Machine-learning estimates, not calculations

IrSi(010) (Pnma) grown on MoO3(100) (Pnma) by surrogate r2SCAN+rVV10 (remark: this method failed a lab check: work of separation) => work of separation 1.47 J/m²
YbIn(100) (Pm-3m) grown on LaSeF(10-10) (P6_3/mmc) by surrogate r2SCAN+rVV10 (remark: this method failed a lab check: work of separation) => work of separation 0.99 J/m²
CdS(10-10) (P6_3mc) grown on YTaO4(010) (P2/c) by surrogate r2SCAN+rVV10 => work of separation 0.6 J/m²
BaMoO3(100) (Pm-3m) grown on LiPb(10-11) (R-3m) by surrogate r2SCAN+rVV10 => work of separation 1.72 J/m²
MgAg(100) (Pm-3m) grown on ScNi2(100) (Fd-3m) by surrogate r2SCAN+rVV10 => work of separation 3.14 J/m²
TiSi(001) (Pnma) grown on Sr3GaN3(0001) (P6_3/m) by surrogate r2SCAN+rVV10 (remark: this method failed a lab check: work of separation) => work of separation 2.11 J/m²
ScSi(010) (Cmcm) grown on Ta2Si(211) (I4/mcm) by surrogate r2SCAN+rVV10 => work of separation 3 J/m²
YIr2(111) (Fd-3m) grown on CaSnO3(0001) (R-3) by surrogate r2SCAN+rVV10 (remark: this method failed a lab check: work of separation) => work of separation 2.2 J/m²